Machine-learning estimates, not calculations

Compound  Theory  Remark  Work of separation [J m⁻²]
cubic Mg3NF3(100) on top of zinc-blende zinc telluride (100)  surrogate r2SCAN+rVV10  -  0.9
I4/mmm TiH2(112) on P6/mmm TaB2(10-11)  surrogate r2SCAN+rVV10  -  2.5
Pm-3m YMg(100) on P63mc ZnO(10-10)  surrogate r2SCAN+rVV10  this method failed a lab check: work of separation  2.5
WC-type zirconium monotelluride (10-11) on top of tetragonal Nb5Ge3(101)  surrogate r2SCAN+rVV10  -  3.3
tetragonal bismuth oxyselenide (112) on top of PbFCl-type NdSF(001)  surrogate r2SCAN+rVV10  -  0.5
orthorhombic YGe3(010) on top of cubic gallium phosphide (110)  surrogate r2SCAN+rVV10  this method failed a lab check: work of separation  1.7
cubic FeCo(110) on top of trigonal germanium dioxide (10-11)  surrogate r2SCAN+rVV10  this method failed a lab check: work of separation  2.1
tetragonal CuAu(110) on top of rhombohedral Ba2NF(10-14)  surrogate r2SCAN+rVV10  this method failed a lab check: work of separation  1.4
tungsten monoboride (110) (α-MoB structure)/tantalum(110) interface  surrogate r2SCAN+rVV10  this method has passed no lab check, and failed one on pairs that react  5
trigonal IrGe4(0001) on top of cubic YbHg(111)  surrogate r2SCAN+rVV10  -  2.1
Si-terminated pentamolybdenum trisilicide (110) (W5Si3 structure)/strontium(111) interface  surrogate r2SCAN+rVV10  this method has passed no lab check, and failed one on pairs that react  1.8